Estimates, from a fitted model

Columns: ML-estimated bulk modulus [GPa]; ML-estimated linear expansion coefficient [×10⁻⁶ K⁻¹]; ML-estimated total thermal conductivity [W/(m K)]; ML-estimated highest optical mode frequency [cm⁻¹]
Eu$_2$P$_2$O$_5$ (#14): 65, 13, 3.0, 920
Cu$_{0.6}$Fe$_{0.4}$ (#225): 133, 15, 52, 280
Sr2SClO6: 56, 24, 1.4, 1200
RbCl3: 10.1, 48, 0.69, 380
PrCa$_2$: 21.9, 19, 12, 150
ZnN$_2$: 80, 11, 7.4, 1700
Cd2Ru2Se7 (Fd-3m): 86, 9, 2.0, 280
Cr$_3$NiN: 194, 11, 11, 620
Ni$_{0.06}$Pd$_{0.94}$: 194, 12, 67, 230
Zn0.5Ba0.5Co2O4: 132, 10, 3.4, 730
ReP2: 219, 6.1, 22, 510
VIO: 33.3, 16, 4.1, 590
Fe$_{2.25}$Mn$_{0.75}$Pt: 155, 11, 25, 270
CaLa$_3$Ge$_8$: 64, 15, 9, 230
MnZnAsF: 64, 16, 3.7, 300
Co$_3$B$_{28}$ (#1): 221, 7.2, 42, 1100
Gd$_{0.59}$Sm$_{0.41}$ScO$_3$: 172, 9, 2.1, 680
CrN$_{0.7275}$P$_{0.2425}$: 221, 11, 7.8, 610
TaVSi: 211, 7.6, 19, 470
Nd$_2$GePd$_2$: 86, 14, 10, 190
Zn$_5$Si$_2$O$_8$F$_2$: 125, 6.5, 3.8, 1000
GaN$_2$: 227, 6.3, 35, 1100
Li2CdBr4: 22.7, 32, 0.9, 260
Ho$_2$Sc$_3$VO$_{10}$: 164, 8, 2.0, 790
PdF: 88, 14, 31, 390
Ba$_{0.42}$Co$_4$Sb$_{5.2}$Sn$_{6.8}$: 92, 13, 5.1, 240
Dy6Hg2Mo2O17: 129, 9, 1.2, 830
CuSiSe$_3$ (#51): 30.3, 12, 1.8, 500
Co0.3Fe0.7B: 253, 10, 12, 770
Te$_5$O$_9$: 46.5, 16, 2.9, 760
Y(NaTe)$_3$: 24.6, 23, 1.2, 190
Cs$_5$YbGeAsP$_3$: 20.2, 26, 0.68, 370